Machine-learning estimates, not calculations

Compound  Theory  Remark  W_sep [J/m^2]
Pna21 MgGeN2(100) on I4/mmm Na2HgO2(001)  ML-predicted r2SCAN+rVV10  -  0.9
film of CaF2(110) on KErS2(0001)  ML-predicted r2SCAN+rVV10  -  0.2
film of Ti2O(01-11) on Fe(110)  ML-predicted r2SCAN+rVV10  -  4.2
film of LaTaO4(100) on CaZrO3(100)  ML-predicted r2SCAN+rVV10  -  1.5
film of Cr3C2(001) on La2O2Se(0001)  ML-predicted r2SCAN+rVV10  this method failed a lab check: work of separation  1.7
Fm-3m Co2MnSn(110) on Fddd InOF(011)  ML-predicted r2SCAN+rVV10  this method failed a lab check: work of separation  1.3
film of Nb2GaC(0001) on trigonal Si3N4(10-10)  ML-predicted r2SCAN+rVV10  this method failed a lab check: work of separation  3.6
film of TiIr3(111) on Al(111)  ML-predicted r2SCAN+rVV10  -  5.3
film of Ir2P(111) on SrTl(100)  ML-predicted r2SCAN+rVV10  -  2.5
film of InPS4(100) on La2Si2O7(001)  ML-predicted r2SCAN+rVV10  -  1.4
W(110)/valentinite-structured Sb2O3(100)  ML-predicted r2SCAN+rVV10  this method failed a lab check: a work of adhesion's change between two substrates  0.9
film of Mo2N(001) on TiAlN2(001) [rock salt (100)]  ML-predicted r2SCAN+rVV10  -  4.4
film of IrGe(001) on Os(10-10)  ML-predicted r2SCAN+rVV10  -  4
film of TaN(10-11) (P-6m2) on InGaP2(112) [zincblende (110)]  ML-predicted r2SCAN+rVV10  this method failed a lab check: work of separation  2.8
film of WSi2(001) on PdCu3(100)  ML-predicted r2SCAN+rVV10  -  3.9
film of Bi2Sn2O7(110) on ferroelectric orthorhombic ZrO2(110)  ML-predicted r2SCAN+rVV10  -  1.6
film of cubic La2O3(110) on CoF2(100)  ML-predicted r2SCAN+rVV10  -  1.3
I41/amd Mo2N(001) on Pm-3m LaSn3(100)  ML-predicted r2SCAN+rVV10  -  2.2
Be(0001)/TiSi2(010) (C49 type)  ML-predicted r2SCAN+rVV10  this method has passed no lab check, and failed one on pairs that react  2.6
film of Na2S(111) on Te4O9(0001)  ML-predicted r2SCAN+rVV10  -  0.7
film of Fe2B(101) on PtTe(0001)  ML-predicted r2SCAN+rVV10  -  1.6
Pm-3m YbPd(111) on Fm-3m CaO(100)  ML-predicted r2SCAN+rVV10  this method failed a lab check: work of separation  1
R-3m PtCoO2(0001) on C2/m TaSb2(20-1)  ML-predicted r2SCAN+rVV10  -  4
I4/m Zr5Te4(100) on P4/nmm ZrSiS(001)  ML-predicted r2SCAN+rVV10  -  0.4